Estimates, from a fitted model

Columns: ML-estimated atomic volume Ω [Å³/atom]; ML-estimated Young modulus [GPa]
K2Zn(GeTe3)2 is 33 24
GaTe6Mo6 is 25 51
NdTaN2O is 12.8 310
SrH2SeO5 is 12.3 59
ClH2NaO7Se is 12.8 31
barium magnesium antimonide (Ba2Mg3Sb) is 34 42
cadmium gallium silver selenide (Cd2GaAgSe4) is 26 46
CsCoC4O4 (C2/c, monoclinic) is 20 26
barium titanium palladium sulfide (Ba3TiPd2S7) is 24 59
neodymium tin tungsten sulfide (NdSnWS6) is 23 57
Er2S3MoO12 is 13.1 71
cesium potassium gallium fluoride (Cs2KGaF6) is 18.6 42
Dy3Bi2B5P2O20 is 11.5 140
Li6AsSe5I is 23 31
MgTi2 is 18.9 100
CsZr6BBr14 is 28 33
Co3H10ClO9 is 8.9 57
N8H2Te8Ru3S2 is 19.5 50
strontium silver phosphide (SrAg4P2) is 19.6 71
gadolinium rhodium carbide (GdRh3C2) (P6/mmm, hexagonal) is 13.3 210
potassium strontium bromide (KSr2Br5) (P21/c, monoclinic) is 35 23
Na15LaIn6Te3Se18 is 28 31
Ca2Al2GeO7 is 13.3 90
Ce6GeBr10 is 33 34